Learned estimates of DFT results for materials that may not exist (not first-principles results).

ML-DFT-r2SCAN gives YRuCuGe₂ (space group I-4m2) a ΔE_f with SOC of -0.56 eV atom⁻¹.

ML-DFT-r2SCAN predicts that La₂Y₃In₃₀Ag₁₂Au₈ (space group P2₁/m) has a reflectance at 650 nm of 70.0 %.

ML-r²SCAN+SOC gives Cs₂AgLaF₆ (space group P2₁/c) a valence-band spin-splitting coefficient α of 0.0000 eV Å.

ML-r²SCAN+rVV10 shifted to the HSE06 gap predicts that CsK₇Lu₇ThMn₇S₂₄ (space group Cmcm) has an optical absorption coefficient for vertical transitions at a wavelength of 589 nm of 0.0 per μm.